Estimated by a model fitted to DFT

Formula & Space group & Case & Theory & Remark & Result \\
\hline
α-Al2O3 & R-3c & single Mn interstitial with Zn at a site normally held by Al as its nearest neighbour & ML-predicted HSE06 & - & pair binding energy at total charge +3 1.77 eV \\
BeO & P63mc & S migration by the interstitial mechanism, wurtzite, charge 0 & surrogate r2SCAN & - & activation energy for migration 1.48 eV \\
alpha-quartz SiO2 & P3221 & complex of Ca in place of one Si atom and F on the O site & ML-HSE06 & - & binding energy (positive if they attract) (Ca_Si(-2) + F_O(+1) → Ca_Si–F_O(-1)) 4.2 eV \\
4H-SiC & - & nearest-neighbor pair of titanium replacing a silicon atom and a sodium atom occupying a silicon site & surrogate HSE06 & - & binding energy (positive if they attract) (Na_Si(-3) + Ti_Si(0) → Na_Si–Ti_Si(-3)) 0.23 eV \\
anatase TiO2 & - & first-neighbour pair formed by a single Cu atom replacing Ti and the Mg_Ti substitutional defect & surrogate HSE06 & shallow levels aren't counted & thermodynamic -3/-4 level above the valence band 2.05 eV \\
monoclinic ZrO2 & P21/c & Sr substituting for Zr paired with Ta at a Zr site & ML-HSE06 & - & defect-pair binding energy for Sr_Zr(0) + Ta_Zr(+1) → Sr_Zr–Ta_Zr(+1) 0.13 eV \\
bulk hexagonal BN & - & Cu at a site normally held by B in the first coordination shell of Ni at a site normally held by B & ML-estimated HSE06 & shallow levels aren't counted & ε(0/-1) − E_V 1.76 eV \\
β-Si3N4 & - & one Ta atom in place of a host Si atom and Na on the Si sublattice side by side & ML-predicted HSE06 & shallow levels aren't counted & E(+1/0) − E_VBM 0.45 eV \\
monoclinic Ga2O3 & - & Cl_O substitution next to molybdenum at a gallium site & surrogate HSE06 & shallow levels aren't counted & +4/+3 level relative to the VBM 1.02 eV \\
wurtzite GaN & - & Y at a site normally held by Ga and the Mg-on-Ga substitution on neighbouring sites & ML-HSE06 & shallow levels aren't counted & position of the 0/-1 level above the VBM 0.21 eV \\
zinc-blende InP & - & La-on-In substitution and F at a site normally held by P side by side & ML-estimated HSE06 & - & binding energy evaluated at the conduction band's bottom 0.9 eV \\
diamond-cubic Ge & Fd-3m & one N atom in an interstitial position adjacent to a single Al atom replacing Ge & estimated HSE06 & - & binding energy associated with Al_Ge(-1) + N_i(0) → Al_Ge–N_i(-1) 0.61 eV \\